Estimates, from a fitted model

Columns: ML-estimated heat of formation [eV/atom]; ML-estimated volume per atom [Å³]; ML-estimated modulus of rigidity [GPa]; ML-estimated coefficient of thermal conductivity [W/(cm K)]
NaRb2YBr6: -2.12, 35.0, 8.3, 0.0064
TlH2NO3 (P21/c, monoclinic): -0.51, 13.05, 7.3, 0.0081
Ca(AlH4)2: -0.22, 11.05, 22.7, 0.0500
Ti3PtO: -1.59, 13.59, 69, 0.081
Sr2OF2: -3.76, 16.81, 41.0, 0.0390
Fe3As: -0.13, 12.53, 48.9, 0.082
MnCu0.75Pt0.25O2.968: -1.40, 9.93, 66, 0.0363
Ba2NiSeO6: -2.08, 13.76, 44.1, 0.0248
Hf2Mg (Pnma, orthorhombic): -0.03, 22.4, 45.1, 0.185
VHgBe2: -0.02, 12.38, 71, 0.288
CrS4: -0.47, 20.6, 14.9, 0.0460
Na4Ti3MoPd6O17: -1.84, 12.41, 36.9, 0.0257
SmGa: -0.70, 25.2, 39.7, 0.093
Sr3Lu2O5H2 (I4/mmm, tetragonal): -2.80, 14.57, 57, 0.0242
Ba4Si6Ir3O22: -2.66, 13.69, 42.4, 0.0304
NaSn3: -0.20, 26.9, 13.1, 0.323
MoFe3: 0.02, 12.26, 105, 0.164
Na2Zn(CO3)2: -1.84, 10.77, 30.3, 0.0184
ScTlNi4: -0.35, 13.67, 58, 0.165
Rb3AlSb2: -0.54, 40.1, 7.1, 0.0084
CsAuF4: -1.88, 20.1, 7.5, 0.0091
K3PO4: -2.52, 16.42, 16.8, 0.0157
Zr2Mn3Bi3Sb2: -0.42, 24.2, 28.5, 0.0383
Er2BaB4O10: -3.24, 11.73, 47.3, 0.0232